ML-DFT (r2SCAN) predicts that RhPtSi2 [#123] has a cohesive energy of 5.8 eV/atom. ML-DFT (r2SCAN) predicts that Co5WTa6 [#71] has a spin polarisation at Fermi level of 53 %.